A fitted model's guesses for known or invented materials (not calculations)

When SbAs3Te6 (R3m) is calculated with ML-DFT (r2SCAN), the Eg (r2SCAN, no SOC) is 0.34 eV.
We ran ML-DFT (r2SCAN) on H8WN2O4 (Pna21) and found that its Eg (r2SCAN, no SOC) is 4.72 eV.
When NaBaUN3 (P21/m) is calculated with ML-DFT (r2SCAN), the Eg (r2SCAN, no SOC) is 1.20 eV.
When GaOF (P21/m) is calculated with ML-DFT (r2SCAN), the Eg (r2SCAN, no SOC) is 3.55 eV.
We ran ML-DFT (r2SCAN) on Fr2KBiF6 (francium potassium bismuth fluoride) (C2/c) and found that its Eg (r2SCAN, no SOC) is 5.23 eV.
We ran ML-DFT (r2SCAN) on K2ZrSi4O11 (C2/c) and found that its Eg (r2SCAN, no SOC) is 5.72 eV.
We ran ML-DFT (r2SCAN) on PH4Br (P4/nmm) and found that its Eg (r2SCAN, no SOC) is 4.83 eV.
When Si14H12U2N2O2Os (C2/c) is calculated with ML-DFT (r2SCAN), the Eg (r2SCAN, no SOC) is 0.71 eV.
When SbO(TeO4) (P-1) is calculated with ML-DFT (r2SCAN), the Eg (r2SCAN, no SOC) is 1.84 eV.
We ran ML-DFT (r2SCAN) on RbZrAgPSe5 (P1) and found that its Eg (r2SCAN, no SOC) is 1.28 eV.
We ran ML-DFT (r2SCAN) on CaAs2Se4 (Pc) and found that its Eg (r2SCAN, no SOC) is 1.03 eV.
When Cs2CeF4Cl2 (P4/mmm) is calculated with ML-DFT (r2SCAN), the Eg (r2SCAN, no SOC) is 2.46 eV.
When K4I3Br (Cmmm) is calculated with ML-DFT (r2SCAN), the Eg (r2SCAN, no SOC) is 4.56 eV.
We ran ML-DFT (r2SCAN) on InLa7N8 (Cm) and found that its Eg (r2SCAN, no SOC) is 0.94 eV.
We ran ML-DFT (r2SCAN) on KGaO2 (I-42d) and found that its Eg (r2SCAN, no SOC) is 3.72 eV.
We ran ML-DFT (r2SCAN) on SnSbSe2Cl (C2/m) and found that its Eg (r2SCAN, no SOC) is 0.80 eV.